Estimated by a model fitted to DFT

Within surrogate hybrid DFT (HSE06), the Ni<sub>Hf</sub>-B<sub>Hf</sub> associate in HfO<sub>2</sub> [Pca2<sub>1</sub>, #29] (remark: shallow levels aren't counted) is found to have a transition level above valence band (0/-1) of 1.41 eV.
A complex of the vanadium interstitial and substitutional In in c-Si was studied in ML-predicted hybrid DFT (HSE06), where its binding energy (positive if they attract) (Fermi level at the valence band's top) equals 0.98 eV.
The V<sub>Si</sub>-In<sub>C</sub> associate in 4H-SiC was studied in ML-estimated hybrid DFT (HSE06) (remark: shallow levels aren't counted), where its transition level above valence band (0/-1) equals 1.53 eV.
The Se<sub>N</sub>-O<sub>N</sub> associate in wurtzite GaN [P6<sub>3</sub>mc, #186] was studied in ML-predicted hybrid DFT (HSE06), where its binding energy (positive if they attract) (O_N(+1) + Se_N(+1) + 2 e⁻ → O_N–Se_N(0)) equals -0.29 eV.
The C<sub>i</sub>-V<sub>Si</sub> associate in α-quartz SiO<sub>2</sub> was studied in surrogate hybrid DFT (HSE06), where its binding energy (positive if they attract) (v_Si(-3) + C_i(0) → v_Si–C_i(-3)) equals 3.98 eV.